Calculated results with some random noise added

[approximate HSE06 hybrid DFT] theta-aluminum oxide, pair made of a nitrogen-on-oxygen substitution and a nitrogen-on-oxygen substitution: complex binding energy for N_O⁰ + N_O⁰ -> (N_O-N_O)⁰ (positive if bound) = 2.08 eV
[approximate HSE06 hybrid DFT] wurtzite aluminum nitride, pair made of a calcium-on-aluminum substitution and a lithium-on-aluminum substitution: complex binding energy for neutral defects (positive if bound) = 1.41 eV
[approximate HSE06 hybrid DFT] low quartz (silicon dioxide), pair made of a carbon-on-oxygen substitution and a sulfur-on-oxygen substitution (remark: the host may rearrange around C_O–S_O(+2)): complex binding energy for C_O²⁺ + S_O⁰ -> (C_O-S_O)²⁺ (positive if bound) = 2.03 eV
[approximate HSE06 hybrid DFT] cubic diamond (carbon), pair made of substitutional silicon and a lattice vacancy: complex binding energy for Si_C⁰ + V_C⁻ -> (Si_C-V_C)⁻ (positive if bound) = 5.81 eV
[approximate HSE06 hybrid DFT] sinoite (disilicon dinitride oxide), pair made of a fluorine-on-oxygen substitution and an oxygen vacancy: complex binding energy for F_O⁻ + V_O⁻ -> (F_O-V_O)²⁻ (positive if bound) = -0.01 eV
[approximate HSE06 hybrid DFT] ferroelectric orthorhombic hafnia, pair made of a nitrogen-on-oxygen substitution and a silicon-on-hafnium substitution: complex binding energy for N_O³⁺ + Si_Hf⁰ -> (N_O-Si_Hf)³⁺ (positive if bound) = 2.48 eV
[approximate HSE06 hybrid DFT] wurtzite gallium(III) nitride (P6₃mc, hexagonal), pair made of an indium-on-gallium substitution and a manganese-on-gallium substitution: complex binding energy for In_Ga⁰ + Mn_Ga⁻ -> (In_Ga-Mn_Ga)⁻ (positive if bound) = -0.26 eV
[approximate HSE06 hybrid DFT] ZrSiO4 (I41/amd), La on Zr's site next to N on O's site (remark: La_Zr–N_O(+4) may not be converged; the host may rearrange around La_Zr–N_O(+4); N_O(+5) can rearrange into a lower defect; N_O(+5) may not be converged; the host may rearrange around N_O(+5)): complex binding energy for La_Zr⁻ + N_O⁵⁺ -> (La_Zr-N_O)⁴⁺ (positive if bound) = 0.97 eV